Estimates from a network trained on simulations for real and hypothetical materials (not first-principles results).

Sc3Sn3Cu2 [C2/m] by ML-DFT (r2SCAN) => maximum plasma energy ħω_p 3.42 eV
CrTiTe3 [R-3] by ML-DFT (r2SCAN) => maximum plasma energy ħω_p 1.15 eV
Sc6MgPt5 [Cmmm] by ML-DFT (r2SCAN) => maximum plasma energy ħω_p 4.49 eV
RuPdRh4In2 [P4/mmm] by ML-DFT (r2SCAN) => maximum plasma energy ħω_p 3.84 eV
Au5GaBi [P4/mmm] by ML-DFT (r2SCAN) => maximum plasma energy ħω_p 6.28 eV
ZnCo2Ru3Au3 [P-3m1] by ML-DFT (r2SCAN) => maximum plasma energy ħω_p 5.28 eV
ScHfNi4Sn2 [P-6m2] by ML-DFT (r2SCAN) => maximum plasma energy ħω_p 4.40 eV
Bi2SrY5 [P4/ncc] by ML-DFT (r2SCAN) => maximum plasma energy ħω_p 2.46 eV
WRu3Si2 [P2_1/m] by ML-DFT (r2SCAN) => maximum plasma energy ħω_p 3.77 eV
Tl6In9Ga5Co8Pd12 [Amm2] by ML-DFT (r2SCAN) => maximum plasma energy ħω_p 3.74 eV
Sr5Ga4Sn2Au4 [C2/m] by ML-DFT (r2SCAN) => maximum plasma energy ħω_p 4.01 eV
ZrBeNb5SiB3 [Fddd] by ML-DFT (r2SCAN) => maximum plasma energy ħω_p 3.13 eV
shandite-type Pd3Pb2Se2 by ML-r²SCAN+rVV10 => maximum plasma energy ħω_p 2.53 eV
AgIr4Zn2Sn [P4/mmm] by ML-DFT (r2SCAN) => maximum plasma energy ħω_p 6.36 eV
Fe5Ir [C2/m] by ML-DFT (r2SCAN) => maximum plasma energy ħω_p 5.42 eV
La6Ti3AuCN5 [Cm] by ML-DFT (r2SCAN) => maximum plasma energy ħω_p 2.55 eV
Ga5InSn4 [P4/mmm] by ML-DFT (r2SCAN) => maximum plasma energy ħω_p 10.04 eV
IrPt6Ga [P4/mmm] by ML-DFT (r2SCAN) => maximum plasma energy ħω_p 4.64 eV
Ca10ZnFe3Pd2 [P4mm] by ML-DFT (r2SCAN) => maximum plasma energy ħω_p 2.12 eV
Mn4Ru5Pd [P4/mmm] by ML-DFT (r2SCAN) => maximum plasma energy ħω_p 5.23 eV
La10Ge3S3 [P-62m] by ML-DFT (r2SCAN) => maximum plasma energy ħω_p 2.24 eV
SrAg2Al [Pnma] by ML-DFT (r2SCAN) => maximum plasma energy ħω_p 3.43 eV
ScRuN2 [Pnma] by ML-DFT (r2SCAN) => maximum plasma energy ħω_p 3.16 eV
Ba2Mg3 [Immm] by ML-DFT (r2SCAN) => maximum plasma energy ħω_p 3.54 eV